Neural-network predictions for real and hypothetical materials (not simulated directly).

Compound	Theory	Remark	Electron barrier [eV]
1L Bi2Se3/TaS2 interface	ML-r²SCAN+rVV10 with HSE06 band edges	this method failed a lab check	0.47
monolayer PdSe2 on Ti2CCl2	ML-r²SCAN+rVV10 with HSE06 band edges	this method failed a lab check	1.02
1L MoSSe (S side down)/TaN(110) interface	ML-r²SCAN+rVV10 with HSE06 band edges	this method failed a lab check	0.52
1L GaSe/TiC(100) interface	ML-r²SCAN+rVV10 with HSE06 band edges	this method failed a lab check	1.04